# Surrogate-model predictions for possibly hypothetical materials (not simulated directly)

## orthorhombic Sm3GaS6 (No. 58)
ML-r²SCAN results
high-frequency dielectric constant ε_∞ (r2SCAN): 7.3

## tetragonal Sc9As5O5 (No. 85)
ML-r²SCAN+rVV10 results
bulk modulus K: 113 GPa